Surrogate-model predictions for real and hypothetical materials (not first-principles results):

Sr3Ca3Sb2P2 (Cccm), interstitial P by ML-HSE (remark: further charges may be stable) → acceptor level (0/1-) above Ev 0.78 eV
Sr2In2O5 (C2/m), sodium incorporated on the strontium sublattice (Na(Sr)) by ML-HSE (remark: further charges may be stable) → acceptor level (0/1-) above Ev 0.60 eV
BaSnF6 (R-3), Ti on Sn's site by ML-r2SCAN with HSE06 band edges (remark: further charges may be stable) → acceptor level (0/1-) above Ev 6.88 eV
In2Se2Te (I41md), Mg on In's site by ML-DD-RSH-CAM (remark: further charges may be stable) → acceptor level (0/1-) above Ev 0.66 eV
B6H12O2 (P-1), hydrogen vacancy defect (Vac(H)) by ML-r2SCAN+rVV10 with HSE06 band edges (remark: further charges may be stable) → acceptor level (0/1-) above Ev 5.72 eV
Na6CoSe4 (P6_3mc), sodium vacancy defect (Vac(Na)) by ML-r2SCAN with HSE06 band edges (remark: further charges may be stable) → acceptor level (0/1-) above Ev 0.92 eV
MgZnSe2 (I-42d), Na on Mg's site by ML-r2SCAN+rVV10 with HSE06 band edges (remark: further charges may be stable) → acceptor level (0/1-) above Ev 0.72 eV
ZnCdSe2 (I-42d), selenium antisite on the zinc site (Se(Zn)) by ML-HSE (remark: further charges may be stable) → acceptor level (0/1-) above Ev 1.73 eV
Ti2Zn3GeO9 (Fm-3m), O vacancy by ML-HSE (remark: further charges may be stable) → acceptor level (0/1-) above Ev 3.69 eV
Cs5Nb2O4Cl9 (Immm), selenium incorporated on the chlorine sublattice (Se(Cl)) by ML-r2SCAN+rVV10 with HSE06 band edges (remark: further charges may be stable) → acceptor level (0/1-) above Ev 2.21 eV
NaAsTeO5 (P-1), carbon incorporated on the arsenic sublattice (C(As)) by ML-r2SCAN with HSE06 band edges (remark: further charges may be stable) → acceptor level (0/1-) above Ev 1.32 eV
YScO2(O2) (P2_1/c), yttrium antisite on the scandium site (Y(Sc)) by ML-HSE (remark: further charges may be stable) → acceptor level (0/1-) above Ev 4.27 eV
germanium monoxide (Pca2_1), bromine incorporated on the oxygen sublattice (Br(O)) by ML-HSE (remark: further charges may be stable) → acceptor level (0/1-) above Ev 1.86 eV
indium phosphide (F-43m), phosphorus interstitial (P(i)) by ML-DD-RSH-CAM (remark: further charges may be stable) → acceptor level (0/1-) above Ev 1.25 eV
MgB9N (R-3m), silicon incorporated on the nitrogen sublattice (Si(N)) by ML-r2SCAN with HSE06 band edges (remark: further charges may be stable) → acceptor level (0/1-) above Ev 2.08 eV
Mg2Ge2AsN3 (C2), arsenic vacancy defect (Vac(As)) by ML-HSE (remark: further charges may be stable) → acceptor level (0/1-) above Ev 1.61 eV
lutetium tantalate (P2/c), titanium incorporated on the tantalum sublattice (Ti(Ta)) by ML-r2SCAN with HSE06 band edges (remark: further charges may be stable) → acceptor level (0/1-) above Ev 1.06 eV
Sr2GaSiP (P21/m), B on Si's site by ML-HSE (remark: further charges may be stable) → acceptor level (0/1-) above Ev 0.27 eV
In3AlP4 (P-43m), Ni on In's site by ML-HSE (remark: further charges may be stable) → acceptor level (0/1-) above Ev 0.46 eV
Y3CuS5 (Pba2), sulfur vacancy defect (Vac(S)) by ML-r2SCAN with HSE06 band edges (remark: further charges may be stable) → acceptor level (0/1-) above Ev 2.04 eV
Mg2GeSe4 (Pnma), antimony incorporated on the germanium sublattice (Sb(Ge)) by ML-r2SCAN with HSE06 band edges (remark: further charges may be stable) → acceptor level (0/1-) above Ev 1.76 eV
NaBi(SeO4)2 (P-1), sodium vacancy defect (Vac(Na)) by ML-HSE (remark: further charges may be stable) → acceptor level (0/1-) above Ev 0.53 eV
MgGeSe2 (R-3m), Se vacancy by ML-DD-RSH-CAM (remark: further charges may be stable) → acceptor level (0/1-) above Ev 0.90 eV
BaHf(BO3)2 (R-3c), beryllium incorporated on the boron sublattice (Be(B)) by ML-HSE (remark: further charges may be stable) → acceptor level (0/1-) above Ev 0.88 eV
Zn2TaN3 (Cmc21), Al on Zn's site by ML-r2SCAN with HSE06 band edges (remark: further charges may be stable) → acceptor level (0/1-) above Ev 3.39 eV
Sn2O3 (R-3), Sn vacancy by ML-r2SCAN with HSE06 band edges (remark: further charges may be stable) → acceptor level (0/1-) above Ev 0.68 eV
Ga2AlSb3 (I-4m2), Se on Sb's site by ML-r2SCAN+rVV10 with HSE06 band edges (remark: further charges may be stable) → acceptor level (0/1-) above Ev 1.11 eV
Cu2O2 (P6_3/mmc), chlorine incorporated on the oxygen sublattice (Cl(O)) by ML-DD-RSH-CAM (remark: further charges may be stable) → acceptor level (0/1-) above Ev 2.50 eV
PbZn2Se3 (Pccn), zinc interstitial (Zn(i)) by ML-DD-RSH-CAM (remark: further charges may be stable) → acceptor level (0/1-) above Ev 2.13 eV
magnesium metagermanate (C2/c), germanium vacancy defect (Vac(Ge)) by ML-HSE (remark: further charges may be stable) → acceptor level (0/1-) above Ev 2.51 eV
Mn2BeSi3 (Cmcm), lithium incorporated on the beryllium sublattice (Li(Be)) by ML-r2SCAN with HSE06 band edges (remark: further charges may be stable) → acceptor level (0/1-) above Ev 0.09 eV